CaSn4 (R32) | ML-PBEsol + SOC | resistivity at 300 K 64 μΩ cm
LiCuS2 (Pnnm) | ML-DFT (r2SCAN) | electronic permittivity by r2SCAN 11.2
In0.9375Al0.0625As/In0.875Ga0.125As0.3125P0.6875 on InP(001) | ML-HSE06 + SOC (remark: this method failed a lab check) | electron barrier from the first layer into the second 0.25 eV
Sm2TaO (Cmcm), (010) surface | ML-DFT (r2SCAN) | work function 2.68 eV